1. KCr2Cl6 (Pc, No. 7): ML-r2SCAN+U+rVV10 distance to the next valence band of its spin 0.129 eV
2. BaCu(SO4)2 (C2/m, No. 12): ML-r2SCAN+U distance to the next valence band of its spin 0.372 eV